Estimates, from a fitted model

For each compound: ML-estimated v_L [km/s]; ML-estimated characteristic Debye temperature [kelvins]
Ag$_{1.71}$Cu$_{1.29}$PS$_4$ | 4.37 247
Er$_{1.0752}$Y$_{0.0448}$Co$_{0.98}$Sb$_{0.9}$ | 4.24 277
Ba$_{0.85}$Ca$_{0.15}$Cd$_2$Sb$_2$ | 3.26 188
Zr$_2$AlC$_{0.53}$N$_{0.47}$ | 7.0 526
Nb$_{0.79}$Ti$_{0.21}$FeSb | 5.7 379
PrFe$_5$P$_5$O$_{15}$ | 6.2 476
CrGeSe$_3$ | 3.41 233
Sr$_2$BaAs$_2$ | 3.61 204